Output of a DFT surrogate for real and hypothetical materials (not calculations).

We ran ML-r2SCAN+U on monoclinic SrYCrSnO<sub>6</sub> (Pc) and found that its hole mass is 4.4 m_e. We ran ML-r2SCAN+rVV10 on rhombohedral Tl<sub>2</sub>BaS<sub>2</sub> (R-3m) and found that its hole mass is 0.50 m_e. When triclinic B<sub>28</sub>H<sub>28</sub>O<sub>2</sub>P<sub>2</sub> (P-1) is calculated with ML-r2SCAN+rVV10, the hole mass is 11.2 m_e. We ran ML-r2SCAN meta-GGA on tetragonal Sr<sub>4</sub>Ga<sub>2</sub>HfWO<sub>12</sub> (P4/m) and found that its hole mass is 1.87 m_e. We ran ML-r2SCAN meta-GGA on rhombohedral ordered K<sub>0.5</sub>Rb<sub>0.5</sub>Sr<sub>2</sub>IO<sub>6</sub> (R-3) and found that its hole mass is 6.8 m_e. We ran ML-r2SCAN+rVV10 on orthorhombic HfNAt (Pmmn) and found that its hole mass is 0.40 m_e. We ran ML-r2SCAN meta-GGA on tetragonal K<sub>4</sub>Cu<sub>2</sub>Te<sub>2</sub>S (I-42m) and found that its hole mass is 2.19 m_e. When Ba3CuPa2O9 (P-3m1) is calculated with ML-r2SCAN meta-GGA, the hole mass is 2.86 m_e. We ran ML-r2SCAN, averaged at 300 K, over all directions on K2Zn2ZrOS4 (C2/m) and found that its average effective mass of holes is 0.98 m_e. We ran ML-r2SCAN+rVV10 on BeMnGa4Se8 (C2) and found that its hole mass is 1.79 m_e. We ran ML-r2SCAN meta-GGA on cubic Ba<sub>2</sub>ScAsO<sub>6</sub> (Fm-3m) and found that its hole mass is 2.17 m_e. When trigonal BaSrOTe (P3m1) is calculated with ML-r2SCAN+rVV10, the hole mass is 0.96 m_e. We ran ML-r2SCAN+rVV10 on C34H22Br4O8 (P-1) and found that its hole mass is 7.2 m_e. When monoclinic SrDy<sub>2</sub>S<sub>4</sub> (Pc) is calculated with ML-r2SCAN+rVV10, the hole mass is 0.96 m_e. We ran ML-r2SCAN meta-GGA on monoclinic ordered K<sub>0.5</sub>Na<sub>0.5</sub>NdMo<sub>2</sub>O<sub>8</sub> (C2/c) and found that its hole mass is 5.6 m_e. When MgCrO4 (P63mc) is calculated with ML-r2SCAN meta-GGA, the hole mass is 3.9 m_e. When triclinic C<sub>18</sub>H<sub>14</sub>AuCl<sub>2</sub>PSe (P-1) is calculated with ML-r2SCAN+rVV10, the hole mass is 7.8 m_e. We ran ML-r2SCAN meta-GGA on K2BaCuCl4F10 (P-421m) and found that its hole mass is 15.9 m_e. When tetragonal Li<sub>2</sub>CdGeO<sub>4</sub> (I-42m) is calculated with ML-r2SCAN meta-GGA, the hole mass is 2.40 m_e. When monoclinic CaHfF<sub>6</sub> (Pm) is calculated with ML-r2SCAN+rVV10, the hole mass is 7.6 m_e. We ran ML-r2SCAN meta-GGA on tetragonal ordered K<sub>0.5</sub>Li<sub>0.5</sub>NbGe<sub>2</sub>O<sub>7</sub> (P4bm) and found that its hole mass is 4.1 m_e. We ran ML-r2SCAN+rVV10 on triclinic H<sub>29</sub>Pt<sub>2</sub>C<sub>21</sub>S<sub>13</sub>N<sub>13</sub>O (P-1) and found that its hole mass is 6.2 m_e. When MgV2Ge4O12 (C2) is calculated with ML-r2SCAN+U, the hole mass is 20.7 m_e. We ran ML-r2SCAN+U+rVV10 on monoclinic Cs<sub>2</sub>RbTiCl<sub>6</sub> (C2/m) and found that its hole mass is 17.1 m_e.